Task: estimate the ML-DFT (r2SCAN) result for tetragonal Ga2CuFe [P4/mmm, #123] (remark: probably metallic, and in good metals electrons carry most of the heat).
Answer: lower limit of lattice thermal conductivity 1.04 W m-1 K-1

Task: estimate the ML-DFT (r2SCAN) result for tetragonal Cr2Pd5 [I4/mmm, #139] (remark: probably metallic, and in good metals electrons carry most of the heat).
Answer: lower limit of lattice thermal conductivity 0.90 W m-1 K-1

Q: What does ML-DFT (r2SCAN) give for orthorhombic Pt3Ni13Ga6Dy3 [Amm2, #38] (remark: probably metallic, and in good metals electrons carry most of the heat)?
A: The lower limit of lattice thermal conductivity is 0.94 W m-1 K-1.

Task: estimate the ML-DFT (r2SCAN) result for tetragonal Sc2RhCo [P4/mmm, #123] (remark: probably metallic, and in good metals electrons carry most of the heat).
Answer: lower limit of lattice thermal conductivity 1.08 W m-1 K-1

Task: estimate the ML-DFT (r2SCAN) result for orthorhombic PdMgP [Pnma, #62] (remark: probably metallic, and in good metals electrons carry most of the heat).
Answer: lower limit of lattice thermal conductivity 0.93 W m-1 K-1

Task: estimate the ML-DFT (r2SCAN) result for Ta5AlRu4 [P4/mmm] (remark: probably metallic, and in good metals electrons carry most of the heat).
Answer: lower limit of lattice thermal conductivity 0.86 W m-1 K-1

Q: What does ML-DFT (r2SCAN) give for monoclinic Rh3Pt5Ru2Co2Sc16 [C2/m, #12] (remark: probably metallic, and in good metals electrons carry most of the heat)?
A: The lower limit of lattice thermal conductivity is 0.778 W m-1 K-1.

Q: What does ML-DFT (r2SCAN) give for orthorhombic GeSb3Mo4Ir8 [Pmmn, #59] (remark: probably metallic, and in good metals electrons carry most of the heat)?
A: The lower limit of lattice thermal conductivity is 0.85 W m-1 K-1.

Task: estimate the ML-r2SCAN+rVV10 result for EuO [I-43m] (remark: probably metallic, and in good metals electrons carry most of the heat).
Answer: lower limit of lattice thermal conductivity 0.727 W m-1 K-1

Task: estimate the ML-DFT (r2SCAN) result for orthorhombic Zn8CuPt2 [Pccn, #56] (remark: probably metallic, and in good metals electrons carry most of the heat).
Answer: lower limit of lattice thermal conductivity 0.763 W m-1 K-1

Q: What does ML-DFT (r2SCAN) give for monoclinic ZnZrO3 (zinc zirconate) [Pc, #7]?
A: The lower limit of lattice thermal conductivity is 1.45 W m-1 K-1.

Q: What does ML-DFT (r2SCAN) give for orthorhombic Ag13Mn2Se10O4 [Cmcm, #63] (remark: probably metallic, and in good metals electrons carry most of the heat)?
A: The lower limit of lattice thermal conductivity is 0.455 W m-1 K-1.

Task: estimate the ML-DFT (r2SCAN) result for orthorhombic Mo5Mg7Ba [Imm2, #44] (remark: probably metallic, and in good metals electrons carry most of the heat).
Answer: lower limit of lattice thermal conductivity 0.776 W m-1 K-1

Q: What does ML-DFT (r2SCAN) give for triclinic CuNa6Si2O8 [P-1, #2]?
A: The lower limit of lattice thermal conductivity is 1.35 W m-1 K-1.

Q: What does ML-DFT (r2SCAN) give for LaMg2Ga6 [Immm] (remark: probably metallic, and in good metals electrons carry most of the heat)?
A: The lower limit of lattice thermal conductivity is 0.721 W m-1 K-1.

Q: What does ML-DFT (r2SCAN) give for orthorhombic Au4Pt9Y3Ca6 [Pmn21, #31] (remark: probably metallic, and in good metals electrons carry most of the heat)?
A: The lower limit of lattice thermal conductivity is 0.525 W m-1 K-1.

Q: What does ML-DFT (r2SCAN) give for monoclinic In2Au4Sr3 [C2/m, #12] (remark: probably metallic, and in good metals electrons carry most of the heat)?
A: The lower limit of lattice thermal conductivity is 0.357 W m-1 K-1.

Q: What does ML-r2SCAN+rVV10 give for rhombohedral Sb8Te3 [R-3m, #166] (remark: probably metallic, and in good metals electrons carry most of the heat)?
A: The lower limit of lattice thermal conductivity is 0.399 W m-1 K-1.

Task: estimate the ML-DFT (r2SCAN) result for monoclinic AuPO4 (gold(III) phosphate) [C2/c, #15].
Answer: lower limit of lattice thermal conductivity 0.676 W m-1 K-1

Q: What does ML-DFT (r2SCAN) give for orthorhombic Ga5V15Ge12N2 [Pbca, #61] (remark: probably metallic, and in good metals electrons carry most of the heat)?
A: The lower limit of lattice thermal conductivity is 1.37 W m-1 K-1.

Q: What does ML-DFT (r2SCAN) give for tetragonal IrAuLaGe2 [I-4m2, #119] (remark: probably metallic, and in good metals electrons carry most of the heat)?
A: The lower limit of lattice thermal conductivity is 0.555 W m-1 K-1.

Task: estimate the ML-r2SCAN+rVV10 result for C9H9N3O6CsS2V [P-1].
Answer: lower limit of lattice thermal conductivity 0.663 W m-1 K-1

Q: What does ML-DFT (r2SCAN) give for Ca3InAlGe2 [Imm2] (remark: probably metallic, and in good metals electrons carry most of the heat)?
A: The lower limit of lattice thermal conductivity is 0.713 W m-1 K-1.

Q: What does ML-r2SCAN+rVV10 give for trigonal HfEuSr2Sb3 [P3, #143] (remark: probably metallic, and in good metals electrons carry most of the heat)?
A: The lower limit of lattice thermal conductivity is 0.392 W m-1 K-1.